Machine-learning estimates, not calculations

crystal	system	method	Fermi-level-dependent binding energy at mid-gap [eV]
cuprite (Cu2O)	first-neighbour pair formed by P on the O sublattice and P substituting for Cu	estimated HSE06	1.88